Estimates for ideal, clean interfaces

formula  method  remark  result
I4/mcm W₂B (211) on a Fm3̄m Ar (100) substrate  ML-estimated r2SCAN+rVV10  this method failed a lab check: work of separation  work of interfacial separation 0.18 J/m²
I4/mmm WSi₂ (001) on a P6₃/mmc TlInS₂ (0001) substrate  ML-estimated r2SCAN+rVV10  this method failed a lab check: work of separation  work of interfacial separation 0.53 J/m²
film of Sr (001) on Ca-terminated CaZrO₃ (010)  ML-estimated r2SCAN+rVV10  this method failed a lab check: a work of adhesion's change between two substrates  work of separation (WoS) 0.87 J/m²
P6₃/mmc PtSb (101̄0) on a Fd3̄m YPt₂ (100) substrate  ML-estimated r2SCAN+rVV10  -  work of interfacial separation 2.51 J/m²
film of Tl (0001) on B-terminated VB₂ (0001)  ML-estimated r2SCAN+rVV10  this method has passed no lab check, and failed one on pairs that react  work of separation (WoS) 1.58 J/m²
Sn(100) on Si-ended RuSi(111) (caesium chloride structure)  ML-estimated r2SCAN+rVV10  this method has passed no lab check, and failed one on pairs that react  work of separation (WoS) 1.57 J/m²
P1̄ Mg₂V₂O₇ (001) on a C2/c PrNbO₄ (221̄) substrate  ML-estimated r2SCAN+rVV10  -  work of interfacial separation 1.4 J/m²
Pnma MoGe₂ (001) on a R3̄m B₆As (011̄2) substrate  ML-estimated r2SCAN+rVV10  this method failed a lab check: work of separation  work of interfacial separation 2.5 J/m²
Im3̄m Fe (110) on a P6₃/mmc AgAlO₂ (101̄0) substrate  ML-estimated r2SCAN+rVV10  this method failed a lab check: work of separation  work of interfacial separation 1.99 J/m²
Pnma TiB(101) on P63/mmc Zr(0001)  ML-estimated r2SCAN+rVV10  -  work of interfacial separation 4.66 J/m²
Fm3̄m Pd (111) on an I4̄2d AgAlTe₂ (101) substrate  ML-estimated r2SCAN+rVV10  this method failed a lab check: work of separation  work of interfacial separation 2.23 J/m²
R3̄m Ti₅Al₂C₃ (0001) on a P3̄m1 BaMg₂Sb₂ (0001) substrate  ML-estimated r2SCAN+rVV10  this method failed a lab check: work of separation  work of interfacial separation 2.19 J/m²